At the ML-r2SCAN level, La3Zn11Ga22Ag2Rh [C2/m] shows a ΔH_f of -0.22 eV per atom.

At the ML-r2SCAN level, orthorhombic ZrRb2Ge2O7 [#60] shows an incompressibility of 67 GPa.

At the ML-r2SCAN+rVV10 level, orthorhombic Ag3PS4(100)/cubic CdTe(110) (remark: this method failed a lab check) shows a work of interfacial separation of 0.37 J m-2.

According to ML-r2SCAN with HSE06 band edges, Si-site S in tetragonal ordered ZnSn0.5Si0.5P2 [#82] (Δμ at the growth limit of lowest defect ΔH_f) (remark: further charges may be stable) has a defect formation energy at mid-gap of 2.28 eV.

According to ML-r2SCAN+rVV10, monolayer MoS2 on VSe2 has a work per unit area to rigidly separate the interface of 0.31 J m-2.

According to ML-r2SCAN, monoclinic Mo2CrLa3O12 [#12] has a ΔH_f of -2.93 eV per atom.

At the ML-r2SCAN+rVV10 with HSE06 band edges level, Mg(0001) bonded to CeO2(110) shows a barrier height Φ_Bn of 0.68 eV.

At the ML-r2SCAN level, CuGa2 on Si(001) shows an areal energy density of the interface of 0.85 J m-2.